Approximate values from a learned model for materials that may not exist (not calculations):

ML-r2SCAN, quasi-harmonic to first order run on BeBiScO4 in I212121 finished: mean linear thermal expansion coefficient at 300 K from r2SCAN = 8.1 ppm/K
ML-r2SCAN+rVV10, quasi-harmonic to first order run on ordered InAs0.2P0.8 in R3m finished: mean linear thermal expansion coefficient at 300 K from r2SCAN = 4.5 ppm/K
ML-r2SCAN, quasi-harmonic to first order run on RhIrBi6 in P-3m1 finished: mean linear thermal expansion coefficient at 300 K from r2SCAN = 10.0 ppm/K
ML-r2SCAN, quasi-harmonic to first order run on AlCrIn4Ni2Se11 in P1 finished: mean linear thermal expansion coefficient at 300 K from r2SCAN = 9.0 ppm/K
ML-r2SCAN, quasi-harmonic to first order run on BP in F-43m finished: mean linear thermal expansion coefficient at 300 K from r2SCAN = 3.1 ppm/K
ML-r²SCAN run on CuU3O10 in P-1 finished: average linear thermal expansion coefficient at 300 K = 5.6 ppm/K
ML-r²SCAN run on Sc12TiO20 in I23 finished: average linear thermal expansion coefficient at 300 K = 8.2 ppm/K
ML-r²SCAN run on HfCu2NiPd2 in Cmm2 finished: average linear thermal expansion coefficient at 300 K = 11.6 ppm/K